Output of a DFT surrogate:

a NbN(10-10) (P-6m2)/Si3N4(0001) (P63/m) Schottky contact was studied in ML-r2SCAN+rVV10 with HSE06 band edges (remark: this method failed a lab check), where its Schottky barrier Φ_n equals 4.62 eV. Within ML-r2SCAN+rVV10 with HSE06 band edges, a LaRh2(111) (Fd-3m)/SiO2(10-10) (P3221) Schottky contact (remark: this method failed a lab check) is found to have a Schottky barrier Φ_n of 3.24 eV. an Ag(111) (Fm-3m)/Pb2ZrTiO6(110) (I4mm) [perovskite (100)] Schottky contact was studied in ML-r2SCAN+rVV10 with HSE06 band edges (remark: this method failed a lab check), where its Schottky barrier Φ_n equals 0.99 eV. a TmMg(110) (Pm-3m)/GaAsO4(01-12) (P3121) Schottky contact was studied in ML-r2SCAN+rVV10 with HSE06 band edges (remark: this method failed a lab check; 4f levels left out), where its Schottky barrier Φ_n equals 0.34 eV. Within ML-r2SCAN+rVV10 with HSE06 band edges, Pmmn Cu3Sn(100) on F-43m BP(111)B (remark: this method failed a lab check) is found to have a Schottky barrier Φ_n of 1.25 eV. Within ML-r2SCAN+rVV10 with HSE06 band edges, P6/mmm VB2(10-11) on Pmc21 AlGaN2(100) [wurtzite (11-20)] (remark: this method failed a lab check) is found to have a Schottky barrier Φ_n of 1.68 eV. Within ML-r2SCAN+rVV10 with HSE06 band edges, a Cr2AlC(0001) (P63/mmc)/ZnAs(100) (Pbca) Schottky contact (remark: this method failed a lab check) is found to have a Schottky barrier Φ_n of 0.78 eV. Within ML-r2SCAN+rVV10 with HSE06 band edges, a WSi2(001) (I4/mmm)/Sb2TeSe2(0001) (R3m) Schottky contact (remark: this method failed a lab check) is found to have a Schottky barrier Φ_n of -0.16 eV. a CoSi2(111) (Fm-3m)/GdVO4(110) (I41/amd) Schottky contact was studied in ML-r2SCAN+rVV10 with HSE06 band edges (remark: this method failed a lab check; 4f levels left out), where its Schottky barrier Φ_n equals 0.46 eV. a Ru5Si3(110) (Pbam)/Lu2Si2O7(110) (C2/m) Schottky contact was studied in ML-r2SCAN+rVV10 with HSE06 band edges (remark: this method failed a lab check), where its Schottky barrier Φ_n equals 2.39 eV. P42/mnm RuO2(100) on I41/amd In2S3(001) was studied in ML-r2SCAN+rVV10 with HSE06 band edges (remark: this method failed a lab check), where its Schottky barrier Φ_n equals 0.55 eV. Within ML-r2SCAN+rVV10 with HSE06 band edges, Cmcm TaB(010) on R-3c LaAlO3(10-14), fit 2 (remark: this method failed a lab check) is found to have a Schottky barrier Φ_n of 1.08 eV. Within ML-r2SCAN+rVV10 with HSE06 band edges, a TaC(100) (Fm-3m)/NiWO4(120) (P2/c) Schottky contact (remark: this method failed a lab check) is found to have a Schottky barrier Φ_n of 0.69 eV. a ScGe2(010) (Cmcm)/Si2N2O(010) (Cmc21) Schottky contact was studied in ML-r2SCAN+rVV10 with HSE06 band edges (remark: this method failed a lab check), where its Schottky barrier Φ_n equals 3.64 eV. Fm-3m Cu(111) on P-43m Cu3NbS4(110) was studied in ML-r2SCAN+rVV10 with HSE06 band edges (remark: this method failed a lab check), where its Schottky barrier Φ_n equals 0.98 eV. Within ML-r2SCAN+rVV10 with HSE06 band edges, a Pt6Si5(001) (P21/m)/ZnS(110) (F-43m) Schottky contact (remark: this method failed a lab check) is found to have a Schottky barrier Φ_n of 1.59 eV. Within ML-r2SCAN+rVV10 with HSE06 band edges, a Ti2AlC(0001) (P63/mmc)/CdSiAs2(101) (I-42d) Schottky contact (remark: this method failed a lab check) is found to have a Schottky barrier Φ_n of 0.80 eV. Within ML-r2SCAN+rVV10 with HSE06 band edges, a Pb(111) (Fm-3m)/Bi2GeTe4(0001) (R-3m) Schottky contact (remark: this method failed a lab check) is found to have a Schottky barrier Φ_n of -0.57 eV. an YZn(100) (Pm-3m)/Cu2ZnSnSe4(100) (I-4) Schottky contact was studied in ML-r2SCAN+rVV10 with HSE06 band edges (remark: this method failed a lab check), where its Schottky barrier Φ_n equals -0.07 eV. Within ML-r2SCAN+rVV10 with HSE06 band edges, Immm Ti3B4(001) on P42/mnm ZnSb2O6(100) (remark: this method failed a lab check) is found to have a Schottky barrier Φ_n of -0.64 eV. Within ML-r2SCAN+rVV10 with HSE06 band edges, a MoSi2(110) (I4/mmm)/BaO2H2(10-1) (P21/c) Schottky contact (remark: this method failed a lab check) is found to have a Schottky barrier Φ_n of 2.47 eV. Within ML-r2SCAN+rVV10 with HSE06 band edges, an Al(111) (Fm-3m)/VFeSb(100) (F-43m) Schottky contact (remark: this method failed a lab check) is found to have a Schottky barrier Φ_n of 0.59 eV. Within ML-r2SCAN+rVV10 with HSE06 band edges, a TiSi2(111) (Fddd)/HgCdTe2(100) (P-4m2) [zincblende (110)] Schottky contact (remark: this method failed a lab check) is found to have a Schottky barrier Φ_n of -0.27 eV. Within ML-r2SCAN+rVV10 with HSE06 band edges, Fd-3m HfMo2(110) on P63mc AlN(10-10), fit 2 (remark: this method failed a lab check) is found to have a Schottky barrier Φ_n of 2.47 eV.